# A fitted model's guesses for real and hypothetical materials (not first-principles results)

We ran ML-r2SCAN meta-GGA on ScPtAl3 (Pnma) and found that its reflectance at 633 nm is 53.0 %. We ran ML-r2SCAN meta-GGA on IrPdS (P2_1/m) and found that its reflectance at 633 nm is 52.5 %. We ran ML-r2SCAN meta-GGA on Mg3Ti2Mn2Sn4Ir (P2_1/m) and found that its reflectance at 633 nm is 53.1 %. When Y4RhIn3 (P4/mmm) is calculated with ML-r2SCAN meta-GGA, the reflectance at 633 nm is 51.5 %. We ran ML-r2SCAN meta-GGA on Sr2PdGa3Sn4 (P-4m2) and found that its reflectance at 633 nm is 58.9 %. When Au3SeF2 (Immm) is calculated with ML-r2SCAN meta-GGA, the reflectance at 633 nm is 35.2 %. We ran ML-r2SCAN meta-GGA on Ca6ZnGa (I4/mmm) and found that its reflectance at 633 nm is 76.4 %. When Sc3Ba (P4/mmm) is calculated with ML-r2SCAN meta-GGA, the reflectance at 633 nm is 53.2 %.